Machine-learning estimates, not calculations

[ML-predicted HSE] InGaZnO4 [P2/m], N on O's site next to Zr on In's site, an ordered alloy: Eb for (N(O)–Zr(In)) (q = +6) from N(O) (q = +5) + Zr(In) (q = +1) (positive = bound) = -1.42 eV
[ML-estimated r²SCAN] wurtzite AlN, interstitial scandium diffusion, charge state +1: migration barrier = 1.88 eV
[estimated HSE] zinc-blende GaAs, selenium-scandium pair (Se(As)–Sc(Ga)): Eb for (Sc(Ga)–Se(As)) (q = +1) from Sc(Ga) (q = 0) + Se(As) (q = +1) (positive = bound) = 0.18 eV
[estimated HSE] hexagonal BN, lithium-copper pair (Li(i)–Cu(i)): Eb for (Cu(i)–Li(i)) (q = +1) from Cu(i) (q = 0) + Li(i) (q = +1) (positive = bound) = 0.72 eV
[ML-estimated HSE] wurtzite GaN, vacancy-sulfur pair (V(Ga)–S(N)) (remark: shallow levels aren't counted): (1+/0) level relative to the valence band maximum = 1.01 eV
[estimated r²SCAN] zinc-blende ZnTe, diffusion of zinc-site magnesium via zinc vacancies, charge state -2: migration barrier = 1.27 eV
[ML-r²SCAN] corundum Al2O3, interstitial cobalt diffusion, charge state 0: migration barrier = 1.6 eV
[surrogate HSE] ZrSiO4 [#141], titanium-carbon pair (Ti(Zr)–C(O)): Eb for EF at midgap (positive = bound) = 0.72 eV
[ML-r²SCAN] Nb [Im-3m], Sb migration by the vacancy mechanism, bcc, on Nb's site, paired with a vacancy of Nb: migration barrier = 1.1 eV
[ML-predicted r²SCAN] bulk 2H-MoS2, interstitial calcium diffusion, charge state +2: migration barrier = 1.42 eV
[estimated HSE] zinc-blende GaP, interstitial gold diffusion, charge state +1: migration barrier = 0.5 eV
[estimated HSE] rutile GeO2, selenium-sulfur pair (Se(O)–S(O)) (remark: shallow levels aren't counted): (4+/2+) level relative to the valence band maximum = 0.49 eV
[estimated HSE] zinc-blende ZnS [#216], sodium-silver pair (Na(Zn)–Ag(Zn)): Eb for (Ag(Zn)–Na(Zn)) (q = -1) from Ag(Zn) (q = 0) + Na(Zn) (q = -1) (positive = bound) = 0.18 eV
[ML-predicted HSE] hexagonal La2O3, copper-barium pair (Cu(i)–Ba(La)) (remark: shallow levels aren't counted): (0/2−) level relative to the valence band maximum = 4.62 eV
[surrogate HSE] wurtzite ZnO, silicon-calcium pair (Si(Zn)–Ca(Zn)): Eb for (Ca(Zn)–Si(Zn)) (q = +2) from Ca(Zn) (q = 0) + Si(Zn) (q = +2) (positive = bound) = 0.14 eV
[surrogate HSE] cubic CdTe, chlorine-nitrogen pair (Cl(i)–N(Te)): Eb for (N(Te)–Cl(i)) (q = 0) from N(Te) (q = -1) + Cl(i) (q = +1) (positive = bound) = 0.91 eV
[ML-HSE] c-Si, manganese-titanium pair (Mn(i)–Ti(Si)) (remark: shallow levels aren't counted): (1+/0) level relative to the valence band maximum = 1.03 eV
[surrogate HSE] tetragonal rutile SnO2, nickel-aluminum pair (Ni(i)–Al(Sn)) (remark: shallow levels aren't counted): (2+/1+) level relative to the valence band maximum = 0.56 eV
[ML-HSE] HfZrO4 [#7], strontium-lanthanum pair (Sr(Zr)–La(Zr)), alloy in an ordered configuration (remark: shallow levels aren't counted): (1+/0) level relative to the valence band maximum = 0.6 eV
[surrogate r²SCAN] rock-salt MgO, interstitial copper diffusion, charge state +2: migration barrier = 0.51 eV
[ML-predicted HSE] monoclinic Ga2O3, titanium-phosphorus pair (Ti(Ga)–P(Ga)): Eb for (P(Ga)–Ti(Ga)) (q = +1) from P(Ga) (q = +1) + Ti(Ga) (q = 0) (positive = bound) = 0.32 eV
[estimated HSE] wurtzite BeO [#186], strontium-lutetium pair (Sr(Be)–Lu(Be)): Eb for neutral pair from neutral constituents (positive = bound) = 0.7 eV
[ML-predicted HSE] sinoite (Si2N2O), hafnium-beryllium pair (Hf(Si)–Be(Si)) (remark: shallow levels aren't counted): (1−/2−) level relative to the valence band maximum = 1.91 eV
[ML-HSE] alpha-quartz SiO2 [P3221], C on O's site next to interstitial Li: Eb for (C(O)–Li(i)) (q = +2) from C(O) (q = +1) + Li(i) (q = +1) (positive = bound) = -0.46 eV
[surrogate HSE] SiC [F-43m], La migration by the vacancy mechanism, 3C, on C's site, paired with a vacancy of C, charge +1: migration barrier = 6.55 eV
[surrogate HSE] monoclinic ZrO2, manganese-cobalt pair (Mn(i)–Co(i)): Eb for (Co(i)–Mn(i)) (q = -2) from Co(i) (q = -1) + Mn(i) (q = -1) (positive = bound) = 0.4 eV
[ML-estimated HSE] diamond-cubic Ge [#227], zinc-bismuth pair (Zn(Ge)–Bi(Ge)): Eb for EF at the CBM (positive = bound) = 0.8 eV
[ML-predicted HSE] m-HfO2, iron-tungsten pair (Fe(i)–W(Hf)) (remark: shallow levels aren't counted): (2−/3−) level relative to the valence band maximum = 5.47 eV
[ML-predicted HSE] rutile TiO2 [P42/mnm], Li on Ti's site next to interstitial Cr: Eb for EF at midgap (positive = bound) = 1.11 eV
[ML-HSE] cubic Y2O3, lithium-carbon pair (Li(i)–C(Y)): Eb for (C(Y)–Li(i)) (q = +2) from C(Y) (q = +1) + Li(i) (q = +1) (positive = bound) = 0.63 eV
[ML-estimated HSE] LaAlO3 [R-3c], Pt migration by the interstitial mechanism, rhombohedral, charge +2: migration barrier = 2.57 eV
[ML-predicted r²SCAN] orthorhombic NiSi, diffusion of silicon-site titanium via silicon vacancies: migration barrier = 1.69 eV